Estimates for ideal, clean interfaces

ML-estimated r²SCAN+rVV10 predicts that a film of diplatinum silicide (101) on BaHfN2(001) (remark: this method failed a lab check: work of separation) has a work of separation of 1.25 J/m². ML-estimated r²SCAN+rVV10 predicts that a film of LaZn(111) on RbLuS2(0001) (remark: this method failed a lab check: work of separation) has a work of separation of 0.22 J/m².